# ML estimates for real and hypothetical materials (not first-principles results)

ML-r2SCAN+rVV10 with HSE06 band edges run on Hg2GeO4 (Fddd), Sb on Ge's site (remark: further charges may be stable) finished: (+/0) donor level above the valence band = 2.26 eV